Calculated results with some random noise added

{"formula": "β-trisilicon tetranitride", "sg": "P63/m", "case": "boron–boron complex (B_{Si}–B_{Si})", "xc": "approximate hybrid DFT (HSE06)", "remark": "the host may rearrange around B_Si–B_Si(+1)", "E_bind (positive means attraction) for B_{Si}^× + B_{Si}^× + h⁺ -> (B_{Si}-B_{Si})^• [eV]": 1.89}
{"formula": "quartz (silicon(IV) oxide)", "sg": "P3221", "case": "lithium–germanium complex (Li_{i}–Ge_{Si})", "xc": "approximate hybrid DFT (HSE06)", "(+1/-1) defect level above the top of the valence band [eV]": 4.85}
{"formula": "columbium", "sg": "Im-3m", "case": "vacancy-assisted diffusion of substitutional tin on niobium sites, bcc", "xc": "approximate DFT (r2SCAN)", "E_mig for 3D diffusion [eV]": 0.38}
{"formula": "3C-carborundum", "sg": "F-43m", "case": "boron–aluminum complex (B_{C}–Al_{Si})", "xc": "approximate hybrid DFT (HSE06)", "(0/-1) defect level above the top of the valence band [eV]": 0.88}
{"formula": "β-gallia", "case": "silicon–chlorine complex (Si_{Ga}–Cl_{O})", "xc": "approximate hybrid DFT (HSE06)", "E_bind (positive means attraction) for Cl_{O}^• + Si_{Ga}^• -> (Cl_{O}-Si_{Ga})^•• [eV]": -0.81}
{"formula": "α-Al2O3", "sg": "R-3c", "case": "Zn on Al's site next to Zr on Al's site", "xc": "approximate hybrid DFT (HSE06)", "E_bind (positive means attraction) for Zn_{Al}^• + Zr_{Al}^• -> (Zn_{Al}-Zr_{Al})^•• [eV]": -0.02}
{"formula": "ordered Hf0.5Zr0.5O2", "sg": "Pc", "case": "strontium–magnesium complex (Sr_{Hf}–Mg_{Hf}), ordered alloy", "xc": "approximate hybrid DFT (HSE06)", "remark": "the host may rearrange around Mg_Hf–Sr_Hf(+1)", "(+1/0) defect level above the top of the valence band [eV]": 0.49}
{"formula": "o-hafnium dioxide", "sg": "Pca21", "case": "vacancy–carbon complex (V_{O}–C_{O})", "xc": "approximate hybrid DFT (HSE06)", "(0/-2) defect level above the top of the valence band [eV]": 4.8}
{"formula": "monoclinic ZrO2", "sg": "P21/c", "case": "F on O's site next to Sr on Zr's site", "xc": "approximate hybrid DFT (HSE06)", "remark": "the host may rearrange around F_O–Sr_Zr(+2); the host may rearrange around Sr_Zr(0)", "E_bind (positive means attraction) for F_{O}^• + Sr_{Zr}^× + h⁺ -> (F_{O}-Sr_{Zr})^•• [eV]": 0.88}
{"formula": "diamond cubic Si", "sg": "Fd-3m", "case": "N on Si's site next to interstitial O", "xc": "approximate hybrid DFT (HSE06)", "E_bind (positive means attraction) for N_{Si}^× + O_{i}^× -> (N_{Si}-O_{i})^× [eV]": 0.64}
{"formula": "cubic BAs", "sg": "F-43m", "case": "Be on B's site next to Si on B's site", "xc": "approximate hybrid DFT (HSE06)", "E_bind (positive means attraction) for neutral pair from neutral constituents [eV]": 2.53}
{"formula": "wurtzite aluminium nitride", "case": "vacancy–beryllium complex (V_{N}–Be_{Al})", "xc": "approximate hybrid DFT (HSE06)", "E_bind (positive means attraction) for Be_{Al}^× + V_{N}^• -> (Be_{Al}-V_{N})^• [eV]": 2.41}
{"formula": "wurtzite GaN", "sg": "P63mc", "case": "S on N's site next to Sn on Ga's site", "xc": "approximate hybrid DFT (HSE06)", "E_bind (positive means attraction) for S_{N}^• + Sn_{Ga}^• -> (S_{N}-Sn_{Ga})^•• [eV]": -1}
{"formula": "bixbyite indium sesquioxide", "sg": "Ia-3", "case": "magnesium–fluorine complex (Mg_{In}–F_{O})", "xc": "approximate hybrid DFT (HSE06)", "E_bind (positive means attraction) for E_F = E_v + E_g/2 [eV]": 0.89}